La₃Rh₇Ir₂ (space group R3̄m); ML-DFT-r2SCAN; modulus of rigidity 54 GPa
I41/a HfGeO4(001) on C2/c Ta2O5(100); ML-r2SCAN+rVV10 with HSE06 band edges; valence-band offset (HfGeO₄ minus Ta₂O₅) -0.62 eV